Estimates from a network trained on simulations.

compound & space group & system & method & remark & result \\
\hline
amorphous Ni81Bi19 oxide & - & - & ML-r2SCAN+rVV10 & a learned potential made the glass & dens. 6.89 g/cm3 \\
triclinic Ta4RuRh5 & P-1, No. 2 & - & ML-r2SCAN, quasi-harmonic to first order & - & mean linear thermal expansion coefficient at 300 K from r2SCAN 7.4 ppm/°C \\
CrP2–InGaP2(001) interface & - & - & ML-r2SCAN meta-GGA & - & γ_int 1.25 J/m2 \\
Zn2CdN2 & P212121 & N migration by the vacancy mechanism, charge: -3, path: the easiest & ML-HSE06 on a learned potential's paths & - & migration energy barrier 1.31 eV \\
SiO2/HfO2 (amorphous, oxide dipole layer with Dy/Yb = 50/50) & - & - & ML-r2SCAN meta-GGA & a learned potential made the glass; this method failed a lab check; the HfO2 is largely crystalline & threshold-voltage change (ΔV_TH) -0.339 V \\
monoclinic Bi3Fe2InO9 & Cc, No. 9 & - & ML-r2SCAN+U & - & shear modulus of elasticity 43.6 GPa \\
amorphous Al68S16Ge16 oxide & - & - & ML-r2SCAN+rVV10 & a learned potential made the glass & Young's modulus E 114 GPa \\
melt-quenched amorphous Hf0.6Si0.26Ti0.14O2 & - & - & ML-r2SCAN+rVV10 & a learned potential made the glass & dens. 6.76 g/cm3 \\
tetragonal Ga2SnBi2 & I4/mmm, No. 139 & - & ML-r2SCAN meta-GGA & - & enthalpy of formation 0.19 eV atom⁻¹ \\
CdCaO2 & P212121 & - & ML-r2SCAN+U, with HSE06's ε∞ & - & static dielectric constant 12.4 \\
PbSnO3/SrGeO3 heterojunction, strained to La0.5Y0.5ScO3 (001) & - & - & an ML model of a dielectric-dependent hybrid + SOC & this method failed a lab check & valence band offset ΔE_v (positive if lower in SrGeO3) 0.35 eV \\
monoclinic Ge4Te5 & C2/m, No. 12 & - & ML-HSE06+D3 & - & enthalpy of formation -0.01 eV atom⁻¹ \\
melt-quenched amorphous Ge0.82Ba0.18O1.82 & - & - & ML-r2SCAN with HSE06's shift & a learned potential made the glass; this method failed a lab check & predicted optical gap E_opt from Tauc extrapolation 4.44 eV \\
orthorhombic Mg2GaSbN4 & Pmn2_1, No. 31 & Mg-site Au (Au_Mg) & ML-DD-RSH-CAM & further charges may be stable & (0/1-) defect level above the top of the valence band 2.30 eV \\
crystalline MoCrN2 electrode on amorphous HfO2 & - & - & ML-r2SCAN meta-GGA & a learned potential made the glass; this method failed a lab check & Φ_m,eff 4.04 eV \\
InNbO4(110) [P2/c]/BaS(100) [Fm-3m] heterostructure & - & - & ML-r2SCAN+rVV10 with HSE06 band edges & - & valence band offset ΔE_v (positive if lower in BaS) -1.99 eV \\
cubic Al4Sb3As & P-43m, No. 215 & Al-site Mg (Mg_Al) & an ML model of the study of a defect (r2SCAN+rVV10, against HSE06's band edges) & further charges may be stable & ΔH_f of the defect at E_F = E_VBM + E_g/2 in its most favorable growth limit 0.44 eV \\
Ge2H3Br & P-3m1 & - & ML-r2SCAN meta-GGA & - & m_h 0.43 mₑ \\
amorphous Ge52Sb13Se25Te10 & - & - & ML-HSE06 hybrid DFT & a learned potential made the glass & predicted electronic gap not counting tail states 1.41 eV \\
V4As3–InP(001) interface & - & - & ML-r2SCAN meta-GGA & - & γ_int 0.84 J/m2 \\
tetragonal HfTi2Ta & P4/mmm, No. 123 & neutral vacant Ti site (Va_Ti), titanium chemical potential at its upper limit & ML-r2SCAN meta-GGA & - & formation enthalpy 2.12 eV \\
tetragonal CaNbO2N & P4mm, No. 99 & - & ML-HSE06 hybrid DFT & - & high-frequency relative permittivity 4.69 \\
face-centered cubic Ag & - & dilute-limit Al incorporation & ML-r2SCAN meta-GGA & - & heat of solution with respect to the pure elemental solute -0.16 eV \\
bilayer Na2WSe4 & - & - & ML-r2SCAN+rVV10 & this method failed a lab check & ideal work of separation 0.242 J/m2 \\
La(0001) [P6_3/mmc]/YCuO2(11-22) [P6_3/mmc] & - & - & ML-r2SCAN+rVV10 with HSE06 band edges & this method failed a lab check & Schottky barrier to the conduction band 1.25 eV \\
Si0.25Ge0.75/Si0.75Ge0.25 on Si(001) & - & - & ML-HSE06 + SOC & this method failed a lab check & valence band offset ΔE_v (positive if lower in Si0.75Ge0.25) 0.53 eV \\
melt-quenched amorphous Ge0.34Sb0.25Te0.41 & - & - & ML-r2SCAN+D3 & a learned potential made the glass & ΔE_f 0.06 eV atom⁻¹ \\
GaSb/MgS0.125Se0.4375Te0.4375 heterojunction, strained to GaSb (001) & - & - & ML-HSE06 + SOC & this method failed a lab check & conduction band offset ΔE_c (positive if lower in GaSb) 0.49 eV \\
trigonal Lu4In2O9 & P-3c1, No. 165 & - & ML-r2SCAN meta-GGA & - & direction-averaged coefficient of linear thermal expansion (CLTE) at 300 K 5.9 ppm/°C \\
In0.3125Ga0.6875As0.75Sb0.25/In0.6875Al0.25Ga0.0625As0.9375P0.0625 on InP(001) & - & - & ML-HSE06 + SOC & this method failed a lab check & conduction band offset ΔE_c (positive if lower in In0.3125Ga0.6875As0.75Sb0.25) 0.06 eV \\
rhombohedral InGeTe & R-3m, No. 166 & - & ML-r2SCAN+D4 & - & average lattice thermal conductivity κ_L at 300 K without isotope scattering (Boltzmann transport equation, r2SCAN) 9.3 W m⁻¹ K⁻¹ \\
triclinic C24H27V3O8SZn & P1, No. 1 & - & ML-r2SCAN+rVV10 & - & shear modulus of elasticity 5.9 GPa \\